Output of a DFT surrogate for possibly hypothetical materials (not first-principles results).

When Ce4Sb2Se6S3 [Cc] is calculated with ML-r2SCAN+rVV10, the E_form is -1.65 eV atom⁻¹.

We ran ML-r2SCAN meta-GGA on SrLa4Zn2Cu11As2Pt [P-4m2] and found that its E_form is -0.45 eV atom⁻¹.